Estimates, from a fitted model

Columns: ML-estimated indentation hardness [GPa]; ML-estimated compression modulus [GPa]; ML-estimated volume per atom [Å³]; ML-estimated linear coefficient of thermal expansion [10⁻⁶/K]
LaBe2.95Zn0.05Sb3 (P63/mmc) 4.0 64 21.6 12
Na0.02K0.98Br 0.074 15.2 35.8 40